Output of a DFT surrogate for real and hypothetical materials (not simulated directly):

tetragonal ZrMoO4(112) surface in I41/amd by ML-r²SCAN -> ionization energy 5.62 eV
junction between InGaAs (75% In) and InAlAs (43.75% In) (substrate: InP(001)) by ML-HSE06 with spin–orbit coupling (remark: this method failed a lab check) -> valence-band offset (In0.75Ga0.25As minus In0.4375Al0.5625As) 0.35 eV
junction between SrSnO3 and KTaO3 (substrate: Ba0.5Pb0.5ZrO3(001)) by an ML model of a dielectric-dependent hybrid with spin–orbit coupling (remark: this method failed a lab check) -> conduction-band offset (KTaO3 minus SrSnO3) 0.07 eV
amorphous Se54Sc16Te30 by ML-r2SCAN with HSE06's shift (remark: a learned potential made the glass; this method failed a lab check) -> predicted Tauc gap 1.02 eV
tetragonal MgHfN2 in I41/amd, point defect S_Hf by an ML model of the study of a defect (r2SCAN, against HSE06's band edges) (remark: further charges may be stable) -> defect formation energy at mid-gap under the most favorable growth conditions 5.82 eV
Pnma Fe3C(010) on P63/mmc GaS(0001) by ML-r2SCAN+rVV10 with HSE06 band edges (remark: this method failed a lab check) -> n-type Schottky barrier height 0.59 eV
amorphous Bi-O-N (N/(N+O) = 0.4) by ML-r²SCAN (remark: a learned potential made the glass) -> ε(0) 28.0
rhombohedral Ti10Ag3Ge3As3S19 in R3m by ML-r²SCAN -> bulk modulus B 56 GPa